Estimated by a model fitted to DFT

## hexagonal Tb (0001)/hexagonal NiSb (10-11)
ML-predicted r2SCAN+rVV10 results
work of separation: 3.4 J/m²

## delafossite PtCoO2 (0001)/rhombohedral Zr3O (0001)
ML-predicted r2SCAN+rVV10 results
work of separation: 7 J/m²

## Cmcm BaPd(010) on Fm-3m PmPo(100)
ML-predicted r2SCAN+rVV10 results
work of separation: 1.1 J/m²

## tetragonal Zr2Si (211)/tetragonal TaMoN (001)
ML-predicted r2SCAN+rVV10 results
work of separation: 2.6 J/m²

## tetragonal NbTe4 (111)/trigonal TiSe2 (0001)
ML-predicted r2SCAN+rVV10 results
work of separation: 0.3 J/m²

## Im-3m Na(110) on P6222 NbGe2(10-10)
ML-predicted r2SCAN+rVV10 results
work of separation: 1.3 J/m²

## I4/mmm SrO2(001) on P-3m1 Li2CeP2(0001)
ML-predicted r2SCAN+rVV10 results
work of separation: 0.7 J/m²

## V (110) on Ta-terminated ε-TaN-type TaN (0001)
ML-predicted r2SCAN+rVV10 results
remark: this method has passed no lab check, and failed one on pairs that react
work of separation: 5.5 J/m²

## CuPd (110) on Nb2O5 (110)
ML-predicted r2SCAN+rVV10 results
remark: this method failed a lab check: a work of adhesion's change between two substrates
work of separation: 1.1 J/m²

## orthorhombic CaTi2O4 (001)/tetragonal NiSi3P4 (102)
ML-predicted r2SCAN+rVV10 results
remark: this method failed a lab check: work of separation
work of separation: 1.6 J/m²

## cubic ZnTe (100)/cubic perovskite RbCaF3 (100)
ML-predicted r2SCAN+rVV10 results
work of separation: 0.6 J/m²

## rhombohedral GaBO3 (10-11)/rhombohedral B (10-11)
ML-predicted r2SCAN+rVV10 results
work of separation: 2.1 J/m²

## hexagonal SrAg5 (0001)/hexagonal NbN (10-10)
ML-predicted r2SCAN+rVV10 results
work of separation: 1.9 J/m²

## tetragonal MgH2 (110)/cubic K2PdCl6 (100)
ML-predicted r2SCAN+rVV10 results
work of separation: 0.2 J/m²

## tetragonal Si3Ge (110) [diamond structure (100)]/tetragonal Bi2OS2 (001)
ML-predicted r2SCAN+rVV10 results
work of separation: 1.2 J/m²

## monoclinic Nb2Se (100)/α-Ge3N4 (10-10)
ML-predicted r2SCAN+rVV10 results
remark: this method failed a lab check: work of separation
work of separation: 2.1 J/m²

## Ti (0001) on polar orthorhombic hafnia-type HfO2 (210)
ML-predicted r2SCAN+rVV10 results
remark: this method failed a lab check: a work of adhesion's change between two substrates
work of separation: 2.5 J/m²

## hexagonal Mg (10-10)/tetragonal Ni3P (110)
ML-predicted r2SCAN+rVV10 results
work of separation: 2.3 J/m²

## trigonal CaO2H2 (0001)/chalcopyrite CaGeN2 (100)
ML-predicted r2SCAN+rVV10 results
work of separation: 0.9 J/m²

## Fe (110) on NiSi2 (111)
ML-predicted r2SCAN+rVV10 results
remark: this method has passed no lab check, and failed one on pairs that react
work of separation: 3.6 J/m²

## L12 NbRh3 (110)/orthorhombic Sr2Nb2O7 (010)
ML-predicted r2SCAN+rVV10 results
remark: this method failed a lab check: work of separation
work of separation: 1.8 J/m²

## Pm-3n V3Sn(110) on P6/mmm YSi2(10-10)
ML-predicted r2SCAN+rVV10 results
work of separation: 5 J/m²

## P63/mmc Hf(0001) on Pmn21 AgCd2GaS4(100)
ML-predicted r2SCAN+rVV10 results
remark: this method failed a lab check: work of separation
work of separation: 2.9 J/m²

## hexagonal Ti2InN (10-10)/orthorhombic Na2PtO2 (001)
ML-predicted r2SCAN+rVV10 results
remark: this method failed a lab check: work of separation
work of separation: 0.4 J/m²